ML-r2SCAN+D3 gives amorphous S-Ge-Ga (39 at.% Ge and 16 at.% Ga, balance S) (remark: a learned potential made the glass) a formation energy of -0.3 eV/atom.